Surrogate-model predictions

| Compound | Theory | Remark | Result |
|---|---|---|---|
| Pm-3m LaSn3(100) on Fm-3m ThSe(100) | surrogate r2SCAN+rVV10 | - | interface separation energy 1.5 J/m2 |
| P4/mmm MnIr(101) on Pm-3m Fe4N(100) | surrogate r2SCAN+rVV10 | - | interface separation energy 4.4 J/m2 |
| Cu (001) coating on Al-terminated Ta2AlC (0001) (211 MAX structure) | surrogate r2SCAN+rVV10 | this method has passed no lab check, and failed one on pairs that react | work of interfacial separation per unit area 3.57 J/m2 |
| monoclinic TaSe3 (001)/hexagonal PdTe (10-10) | surrogate r2SCAN+rVV10 | - | interface separation energy 0.4 J/m2 |
| body-centered tetragonal In (101)/orthorhombic CsO (010) | surrogate r2SCAN+rVV10 | this method failed a lab check: work of separation | interface separation energy 0.53 J/m2 |
| Cmcm TiSi2(021) on Pnma MoGe2(001) | surrogate r2SCAN+rVV10 | - | interface separation energy 3.05 J/m2 |
| Fm-3m La(110) on Cmcm BaPd(010) | surrogate r2SCAN+rVV10 | - | interface separation energy 1.07 J/m2 |
| I4/mmm MoSi2(001) on I4/m Ti4O5(001) | surrogate r2SCAN+rVV10 | - | interface separation energy 2.34 J/m2 |